UGd2Li6N6 (P-31m, No. 162) by ML-HSE06 => estimated band gap with SOC 2.42 eV
ZnN3H8F (P2_1/c, No. 14) by ML-r²SCAN+rVV10 shifted to the HSE06 gap => refractive index along the c axis at 589 nm 1.55
KBeP (Pnma), Cu on Be's site by ML-DD-RSH-CAM (remark: further charges may be stable) => (0/1+) level's depth below the conduction band minimum 2.70 eV
GaBePS (R3m, No. 160), neutral S vacancy, S-rich by ML-r2SCAN => change in net magnetisation 0.00 Bohr magnetons
Mg58Zr42 glass by ML-r2SCAN (remark: a learned potential made the glass) => average atomic coordination 12.5
CrPdSnF6 (P312) by ML-r²SCAN+U => separation of the two highest valence bands in the VBM spin channel 0.366 eV
H2Si2O3 (R3m, No. 160) by ML-r2SCAN => hole polaron binding energy 381 meV
BiYK2F8 (P3m1, No. 156) by ML-r²SCAN shifted to the HSE06 gap => η_max of an ideal 0.5 μm thick solar cell (direct transitions only) 0.0 %